# Machine-learning estimates

Task: estimate the ML-r2SCAN shifted to the HSE06 gap result for hexagonal Sr₂(SbO₃)(OH)₃ in P6̄2m.
Answer: birefringence Δn at 589 nm 0.0201

Task: estimate the ML-r2SCAN+rVV10 shifted to the HSE06 gap result for B13H24OS2 in P21.
Answer: birefringence Δn at 589 nm 0.073

Task: estimate the ML-r2SCAN shifted to the HSE06 gap result for rhombohedral Cs₂BiSbSe₂S₂O₁₆ in R3̄.
Answer: birefringence Δn at 589 nm 0.0190

Task: estimate the ML-r2SCAN shifted to the HSE06 gap result for orthorhombic RbPaMoO₆ in Imma.
Answer: birefringence Δn at 589 nm 0.034